# ML estimates for known or invented materials

Formula; Symmetry; Case; Functional; Remark; Result
CoMnO9ScSr3; Cm; -; ML-r2SCAN+U; -; Fermi-level spin polarization magnitude 84.2 %
Au6Ga6IrPd24Sc4; C2/m; -; ML-DFT-r2SCAN; -; reflectance at a wavelength of 450 nm 54.7 %
YCa2Ga2; P4/mbm; -; ML-DFT-r2SCAN; -; product of bulk resistivity and mean free path (ρ0λ) along the optimal axis 15.4 ×10⁻¹⁶ Ω m²
Ca2Re2In2C; Immm; -; ML-DFT-r2SCAN; -; elastic stiffness constant C33 157 GPa
MgPd2Sc3; P4/mmm; -; ML-DFT-r2SCAN; -; unscreened Drude plasma frequency ħω_p 4.70 eV
Ca2La2Y2Zn3Pd3; P4/mmm; -; ML-DFT-r2SCAN; -; Debye temp. 213 K
CrNbSe4Ti; Cm; -; ML-r2SCAN and PBEsol+U; -; elastic stiffness constant C66 47.0 GPa
AgMg4PtTe2; Cmmm; -; ML-DFT-r2SCAN; -; electronic DOS at the Fermi energy 0.222 per eV per atom
Cd4Se15Zn12; I-43m; 300 K; ML-DFT-r2SCAN; -; heat-capacity-weighted anharmonic phonon linewidth as a percentage of frequency 1.42
LiCoMn3O8; P213; -; ML-r2SCAN+U shifted to the HSE06 gap; -; refractive index at 589 nm 2.53
Co5Ni35Ir32; C2/m; -; ML-DFT-r2SCAN; -; degree of transport spin polarisation 7 %
Mo4Pt5Ti2; C2/m; -; ML-DFT-r2SCAN; -; ρλ figure of merit along the worst transport axis 28.4 ×10⁻¹⁶ Ω m²
Ca3Ir2; R-3; -; ML-DFT-r2SCAN; -; SOC-corrected formation energy -0.30 eV atom⁻¹
Ga2InSb3; Cc; antisite antimony on the gallium sublattice, growth conditions giving the lowest defect formation energy; ML-r2SCAN with HSE06 band edges; further charges may be stable; E_f(q = +1, EF = E_VBM) 1.19 eV
KLiSr2(O2)F4; P1; -; ML-r2SCAN+rVV10; -; conduction-band density-of-states effective mass 1.68 mₑ
BaFeSr2Y; P4/mmm; -; ML-DFT-r2SCAN; -; reflectance at a wavelength of 633 nm 52.5 %